Values estimated by a neural network for real and hypothetical materials.

At the ML-r2SCAN+rVV10 level, Fm3̄m Co₂FeGa(110) grown on Imma Zn₂SnO₄(100) [spinel (110)], coincidence cell 2 (remark: this method failed a lab check) shows a work of separation of 1.86 J/m².
According to ML-r2SCAN+rVV10, Immm V₃B₄(001) grown on Pm3̄m BaSnO₃(110), coincidence cell 2 (remark: this method failed a lab check) has a work of separation of 3.13 J/m².